{"compound": "Cs3KBaLaAs3", "space_group": "P-31m", "method": "ML-HSE06", "predicted bandgap energy [eV]": 1.02}
{"compound": "FeVMgTe4", "space_group": "C2/m, #12", "method": "ML-r²SCAN+D4", "predicted bandgap energy [eV]": 0.00}
{"compound": "P4/mmm MnIr(110) on I4/mmm Ca4Sb2O(001)", "method": "ML-r²SCAN+rVV10 with HSE06 band edges", "remark": "this method failed a lab check", "electron barrier height [eV]": 0.30}
{"compound": "W2Y2O9", "space_group": "P2/c, #13", "method": "ML-r2SCAN", "effective mass of electrons [m0]": 4.0}
{"compound": "C15H20O4S", "space_group": "P-1, #2", "system": "Co at the C position (Co_C)", "method": "ML-r²SCAN with HSE06 band edges", "remark": "further charges may be stable", "donor level (+1/0) above Ev [eV]": 1.17}
{"compound": "TaAl3 on 4H-SiC(000-1)", "method": "ML-r²SCAN with HSE06 band edges", "remark": "this method failed a lab check", "electron barrier height [eV]": 2.25}
{"compound": "Sr(SH)2·2H2O", "space_group": "C2/m, #12", "system": "one sulfur and one hydrogen atom with their lattice sites swapped, charge: 0", "method": "ML-r2SCAN", "antisite pair formation energy (nearby sites) [eV]": 2.95}
{"compound": "CaNb2O6", "space_group": "Pbam", "system": "O migration by the vacancy mechanism, charge: -2, path: the easiest", "method": "ML-r²SCAN on a learned potential's paths", "activation barrier for hopping [eV]": 0.60}
{"compound": "GST124(0001) [R-3m] with a V3Sn(110) [Pm-3n] overlayer, fit 2", "method": "ML-r²SCAN+rVV10 with HSE06 band edges", "remark": "this method failed a lab check", "electron barrier height [eV]": 0.07}
{"compound": "Tl2La", "space_group": "P6_3/mmc, #194", "method": "ML-r2SCAN", "K0 [GPa]": 51.5}
{"compound": "crystalline W3AlN4/amorphous hafnium oxide interface", "method": "ML-r2SCAN", "remark": "a learned potential made the glass", "work of separation with slabs frozen at the interface geometry [J m-2]": 2.11}
{"compound": "Zr3HfCa4S12", "space_group": "R3, #146", "system": "Se at the S position (Se_S)", "method": "an ML model of the study of a defect (r²SCAN, against HSE06's band edges)", "remark": "further charges may be stable", "ΔHf of the defect at EF = E_VBM + Eg/2 in its most favorable growth limit [eV]": 0.34}